Machine-learning estimates, not calculations

## HfZrO₄ (HZO) (space group Pc, No. 7), complex of substitutional P on the Hf site and a Co interstitial defect, atomically ordered alloy
estimated hybrid DFT (HSE06) results
binding energy (positive if they attract) (Fermi level at mid-gap): 0.76 eV

## monoclinic zirconium dioxide, complex of substitutional S on the O site and a Cu interstitial defect
ML-estimated hybrid DFT (HSE06) results
binding energy (positive if they attract) (S_O(0) + Cu_i(+1) → S_O–Cu_i(+1)): 0.63 eV

## monoclinic hafnia (space group P2₁/c, No. 14), complex of substitutional Ca on the Hf site and substitutional I on the O site
estimated hybrid DFT (HSE06) results
remark: shallow levels aren't counted
transition level above valence band (+1/-1): 1.79 eV

## hexagonal boron nitride, Pd interstitial migration, q=+2
estimated DFT (r2SCAN) results
migration barrier: 0.42 eV

## 4H-silicon carbide, complex of substitutional O on the Si site and substitutional Ta on the C site
ML-estimated hybrid DFT (HSE06) results
remark: shallow levels aren't counted
transition level above valence band (-1/-2): 3 eV

## wurtzite aluminum nitride, Sc interstitial migration, q=+3
estimated hybrid DFT (HSE06) results
migration barrier: 1.66 eV

## C-type scandia, complex of substitutional In on the Sc site and substitutional Nb on the Sc site
ML-hybrid DFT (HSE06) results
remark: shallow levels aren't counted
transition level above valence band (+1/0): 4.25 eV

## α-quartz silica (space group P3₂21, No. 154), complex of a Si-site vacancy and a vanadium interstitial defect
estimated hybrid DFT (HSE06) results
remark: shallow levels aren't counted
transition level above valence band (-1/-2): 5.24 eV

## InGaZnO₄ (IGZO) (space group P2/m, No. 10), complex of substitutional Al on the In site and substitutional La on the Ga site, atomically ordered alloy
ML-estimated hybrid DFT (HSE06) results
binding energy (positive if they attract) (between neutral defects): 0.26 eV

## alpha-quartz germania (space group P3₁21, No. 152), complex of substitutional Ga on the Ge site and substitutional Ti on the Ge site
ML-predicted hybrid DFT (HSE06) results
binding energy (positive if they attract) (Ga_Ge(0) + Ti_Ge(0) → Ga_Ge–Ti_Ge(0)): 0.31 eV

## zinc-blende gallium phosphide, Be interstitial migration, q=+2
ML-DFT (r2SCAN) results
migration barrier: 0.73 eV

## Cu2O (space group Pn-3m), Mn on Cu's site next to interstitial O
estimated hybrid DFT (HSE06) results
binding energy (positive if they attract) (Mn_Cu(0) + O_i(-1) → Mn_Cu–O_i(-1)): 1.32 eV

## zinc-blende indium phosphide, complex of substitutional Li on the In site and a Cu interstitial defect
ML-predicted hybrid DFT (HSE06) results
binding energy (positive if they attract) (Li_In(-2) + Cu_i(+1) → Li_In–Cu_i(-1)): 1.07 eV

## rhombohedral yttrium oxyfluoride, Ru interstitial migration, q=+2
surrogate DFT (r2SCAN) results
migration barrier: 2.42 eV

## diamond cubic silicon (space group Fd-3m, No. 227), complex of a Cu interstitial defect and an O interstitial defect
surrogate hybrid DFT (HSE06) results
binding energy (positive if they attract) (Fermi level at mid-gap): 0.28 eV